Approximate values: calculated results with some random noise added.

Approximate DFT-r2SCAN predicts the E_mig along [0 0 1] for Na interstitial migration in zircon-type ZrSiO4 (1+ charge state) to be about 0.18 eV.
[approximate DFT-r2SCAN] The E_mig along [0 0 1] for Ni interstitial migration in rutile tin dioxide (2+ charge state, unpaired electrons: 2) (remark: By the program's test, r2SCAN's top is a crossing of two electronic states, and not a smooth saddle) is 1.37 eV.
In approximate DFT-r2SCAN, the 3D migration energy barrier E_m associated with Cr migration by the interstitial mechanism in Y3Al5O12 (Ia-3d, garnet, charge +3, unpaired electrons: 3) is about 1.54 eV.
Note on Co interstitial migration in Si (silicon) (1+ charge state, unpaired electrons: 2): 3D migration energy barrier E_m with approximate DFT-HSE06 is 0.44 eV.
If you need the 3D migration energy barrier E_m for C interstitial migration in AlAs (aluminum arsenide) (neutral charge state, unpaired electrons: 2) (remark: The search reached its limit of time before it had tried every likely hop, so a lower path is likelier than usual; If the spin changes on the way, to 0 unpaired electrons, the barrier in r2SCAN could be as low as 0.93 eV; If the spin changes on the way, to 0 unpaired electrons, the barrier in HSE06 could be as low as 0.80 eV), approximate DFT-HSE06 gives 1.63 eV.
For Co interstitial migration in 3C-silicon carbide (neutral charge state, unpaired electrons: 1), approximate DFT-HSE06 gives the 3D migration energy barrier E_m as about 2.46 eV.
The table lists the approximate DFT-r2SCAN migration energy for two-dimensional diffusion in the (0 0 1) plane for Ta interstitial migration in rutile tin dioxide (3+ charge state) (remark: At the lowest form or the saddle a carrier is only weakly bound, and spreads over much of the supercell) as 1.67 eV.
For the migration energy for two-dimensional diffusion in the (0 0 1) plane of Ti migration by the interstitial mechanism in WSe2 (P63/mmc, bulk 2H, charge +1, unpaired electrons: 3), approximate DFT-HSE06 yields about 0.92 eV.
Note that the approximate DFT-HSE06 3D migration energy barrier E_m for Ag interstitial migration in GaP (gallium phosphide) (1+ charge state) is about 0.79 eV.
We consider Be interstitial migration in bixbyite yttria (2+ charge state), for which the approximate DFT-r2SCAN 3D migration energy barrier E_m is 2.17 eV.
System: Cl interstitial migration in InP (indium phosphide) (1+ charge state); functional: approximate DFT-HSE06; 3D migration energy barrier E_m: about 1.0 eV.
Going by approximate DFT-r2SCAN, the 3D migration energy barrier E_m for vanadium migration by the vacancy mechanism in TaC (Fm-3m, rock-salt, on Ta's site, paired with a vacancy of Ta) (remark: The lowest form has the vacancy as far from the guest as the definition allows, so they may repel, and be kept together only by the definition) should be 4.89 eV.
Note that the approximate DFT-r2SCAN 3D migration energy barrier E_m for Ru interstitial migration in rhombohedral lithium tantalate (4+ charge state, unpaired electrons: 2) (remark: In r2SCAN the search met a form with two or more host atoms on other elements' sites, 1.9 eV under the path's top) is about 3.21 eV.
Density functional theory with approximate DFT-r2SCAN puts the migration energy for two-dimensional diffusion in the (0 0 1) plane for N migration by the interstitial mechanism in WS2 (P63/mmc, bulk 2H, charge -1) at about 2.93 eV.
Within the approximate DFT-HSE06 approximation, the 3D migration energy barrier E_m for Fe migration by the interstitial mechanism in MgO (Fm-3m, rock-salt, charge +2, unpaired electrons: 4) takes the value about 0.3 eV.
For Pt interstitial migration in GaP (gallium phosphide) (neutral charge state), the approximate DFT-HSE06 3D migration energy barrier E_m is 0.5 eV.
Next is Ag interstitial migration in orthorhombic yttrium fluoride (neutral charge state, unpaired electrons: 1), where approximate DFT-r2SCAN puts the E_mig along [0 1 0] at 0.6 eV.
